The numbers that follow are not calculations or measurements: all are machine-learned estimates of what the specified method would give. Some random noise has been added.

The ML-r2SCAN+rVV10 value of the relaxed work of adhesion for Ru(0001) on B-terminated aluminium diboride-structured HfB2(0001) with F at an areal density of 3.4 nm^-2 between them (remark: this method has passed no lab check, and failed one on pairs that react) is 2.99 J/m².
Evaluating the association energy (energy released on pairing) for neutral pair from neutral constituents for a complex of S incorporated on the Ge sublattice and vanadium incorporated on the Ge sublattice in zinc blende SiGe (ordered alloy) with ML-HSE gives about 0.7 eV.
Property: pairing energy (neutral pair from neutral constituents, > 0 is attractive); system: In on the Si site next to the Ge vacancy in zincblende SiGe (alloy with ordered site occupancy); ML-HSE value: about 1.46 eV.
With exchange and correlation described by ML-HSE, the complex binding energy for neutral defects (positive if bound) for a Sc_{Ge}-Re_{Ge} pair in zinc-blende SiGe (an ordered alloy) is 0.80 eV.
Within ML-r²SCAN, the interface segregation energy (lowest-energy interface site minus semiconductor bulk site) for Ge on a host lattice site at the buried interface of Pt2Si-covered Si(111) (remark: an idealized interface) comes to about 0.1 eV.
Entry for a defect pair of cadmium at the silicon position and a silicon monovacancy in zinc-blende Si0.5Ge0.5 (compositionally ordered alloy): ML-HSE binding energy of the complex for neutral defects (energy cost of separating the pair) = 1.6 eV.
Result for N on O's site next to Pt on Sr's site in tetragonal SrTiO3 (I4/mcm), ML-HSE level, binding energy (positive if they attract) (between neutral defects): 2.47 eV.
